rhombohedral CuAlO₂(011̄2) on Ga₂AsP(100) [zincblende (110)] by ML-r2SCAN+rVV10 (remark: this method failed a lab check) => work of interfacial separation 0.59 J m⁻²
barium zirconium oxide Ba₂ZrO₄ in Pbam, orthorhombic by ML-PBE0 => optical dielectric constant 3.80
CuB₂₄N₂₄ in P3̄1m, trigonal, neutral point defect V_N, N-rich by ML-r²SCAN => E_form 5.64 eV
Cu₆Si₃Ni₂Ge₉ in P4/mmm, tetragonal by ML-r²SCAN => shear elastic modulus 37.0 GPa
Sb in W at 900 K by ML-r²SCAN => free energy change per solute atom on segregation from the bulk to grain boundaries -1.80 eV
Sn–Si–Te–Hf–O glass (20.3 at.% Sn, 8 at.% Si, 3 at.% Te, 2 at.% Hf and 66.7 at.% O) by ML-r²SCAN (remark: a learned potential made the glass) => total dielectric constant (electronic + ionic) 11.9
Hg₂SnSiAs₄(1 1 0) in I4̄, tetragonal by ML-RPBE => Ead of N using RPBE 0.75 eV
Ia-3 Y2O3(110) on R-3m RbErO2(10-14) by ML-r2SCAN+rVV10 (remark: this method failed a lab check) => work of interfacial separation 1.36 J m⁻²